## CoO$_4$SiZn (0 1 0) (space group Cmcm), from the bulk band edges
ML-r2SCAN+U results
ionization potential: 7.4 eV

## Ra$_2$Se$_4$Si (1 0 -1) (space group P2$_1$/m), from the bulk band edges
ML-r2SCAN+rVV10 results
ionization potential: 4.4 eV

## BaMnN$_2$O$_6$ (0001) (space group R-3), from the bulk band edges
ML-r2SCAN+U results
ionization potential: 4.7 eV

## N$_2$Na$_2$OSn$_3$ (0 1 0) (space group Cm), from the bulk band edges
ML-HSE06 results
ionization potential: 4.2 eV

## BiInSe$_3$ (1 0 2) (space group Pnma), from the bulk band edges
ML-HSE06 results
ionization potential: 6.0 eV

## C$_{10}$H$_{13}$N$_5$O$_4$ (1 0 2) (space group P2$_1$), from the bulk band edges
ML-r2SCAN results
ionization potential: 5.9 eV

## Lu2SeS2 (space group Pbcn), (001) surface, from the bulk band edges
ML-r2SCAN+rVV10 results
ionization potential: 6.4 eV

## BaCr$_2$O$_{14}$P$_4$ (0 1 0) (space group P-1), from the bulk band edges
ML-r2SCAN+U results
ionization potential: 6.6 eV

## AlAs$_2$K$_3$ (0 0 1) (space group P-1), from the bulk band edges
ML-r2SCAN+rVV10 results
ionization potential: 2.2 eV

## LiRhS$_2$ (0001) (space group R-3m), from the bulk band edges
ML-r2SCAN results
ionization potential: 3.5 eV

## Au$_3$Br$_8$FO (0 0 1) (space group Fddd), from the bulk band edges
ML-r2SCAN+rVV10 results
ionization potential: 6.9 eV

## PtS-type OPt (1 0 1), from the bulk band edges
ML-r2SCAN results
ionization potential: 5.6 eV